Surrogate-model predictions

When B on C's site next to P on C's site in 3C-SiC (F-43m) is calculated with estimated HSE06, the binding energy (energy cost of separating the pair) for Fermi energy at the conduction band edge is 0.52 eV. We ran ML-HSE06 on interstitial Be next to interstitial Na in alpha-Al2O3 (R-3c) and found that its binding energy (energy cost of separating the pair) for Be_i (q = 0) + Na_i (q = -1) -> (Be_i–Na_i) (q = -1) is 0.91 eV. We ran estimated HSE06 on Cr_i–N_i in diamond cubic Si and found that its binding energy (energy cost of separating the pair) for Cr_i (q = +1) + N_i (q = 0) -> (Cr_i–N_i) (q = +1) is 1.46 eV. We ran surrogate HSE06 on Sc on Hf's site next to interstitial Cr in monoclinic HfO2 (P21/c) and found that its binding energy (energy cost of separating the pair) for Sc_Hf (q = -1) + Cr_i (q = -1) -> (Sc_Hf–Cr_i) (q = -2) is -0.01 eV. When Zn_Zr–Na_i in baddeleyite (ZrO2) is calculated with ML-predicted HSE06, the binding energy (energy cost of separating the pair) for Zn_Zr (q = -2) + Na_i (q = +1) -> (Zn_Zr–Na_i) (q = -1) is 1.21 eV. When S_O–C_i in alpha-quartz SiO2 is calculated with estimated HSE06, the binding energy (energy cost of separating the pair) for Fermi energy at the valence band edge is -0.34 eV. We ran ML-predicted HSE06 on Si_As–Li_i in zinc-blende GaAs (No. 216) and found that its binding energy (energy cost of separating the pair) for neutral defects is 1.72 eV. When Ta_Ga–H_i in α-GaN is calculated with estimated HSE06, the binding energy (energy cost of separating the pair) for neutral defects is 1.93 eV.